Predictions of a model fitted to DFT for materials that may not exist (not simulated directly):

At the ML-HSE level, the Sm_Zr defect in rhombohedral zirconium disulfide (ZrS2) [R-3m] (remark: further charges may be stable; 4f levels left out) shows a (+/0) CTL above the VBM of 0.04 eV.